Learned estimates of DFT results for materials that may not exist (not calculations).

Task: estimate the ML-r²SCAN+rVV10 with HSE06 band edges result for P on S's site in Ba3Ti2S7 in I4/mmm (in the growth that favours it most) (remark: further charges may be stable).
Answer: formation energy at the VBM for charge state 0 1.47 eV

Q: What does ML-r²SCAN+rVV10 give for a tetragonal YSi₂(103)/CuBSe₂(103) stack?
A: The dipole potential step across the interface is -0.43 eV.

Q: What does ML-r2SCAN meta-GGA give for BeCSi₉Ti₈ in No. 63?
A: The elastic stiffness constant C12 is 84 GPa.

Q: What does ML-r²SCAN+rVV10 give for a NdBO₃(101)/MgO₂H₂(0001) stack?
A: The dipole potential step across the interface is 1.55 eV.

Task: estimate the ML-r²SCAN+rVV10 result for AuSb2Si in R-3m.
Answer: DOS at the Fermi level (SOC included) 0.410 per eV per atom

Q: What does ML-DFT (PBEsol) give for V2Al3B2 in Cmmm?
A: The net magnetization is 0.000 μB/atom.

Q: What does ML-r2SCAN meta-GGA give for B₈LiV₃ in No. 191?
A: The formation enthalpy with spin-orbit coupling is -0.62 eV/atom.

Q: What does ML-r²SCAN with HSE06 band edges give for N on the O site in HfO₈Sr₆ in No. 137 (in the growth that favours it most) (remark: further charges may be stable)?
A: The formation energy at the VBM for charge state -1 is 4.17 eV.

Q: What does ML-r2SCAN meta-GGA give for MnNb7CrB17 in P-43m?
A: The bulk resistivity × electron mean free path is 17.8 ×10⁻¹⁶ Ω m².

Task: estimate the ML-r2SCAN meta-GGA result for NaCd(CO₃)(OH) in No. 7.
Answer: piezoelectric voltage constant g33 maximized over crystal orientation 169 mV m/N

Q: What does ML-r2SCAN meta-GGA give for In₆S₁₇Zr₆ in No. 221?
A: The reflectance at 450 nm is 29.8 %.

Q: What does ML-r2SCAN meta-GGA give for Au₃La₃Pt₂ in No. 63?
A: The ε2 at 5 eV excluding the intraband (Drude) term is 7.65.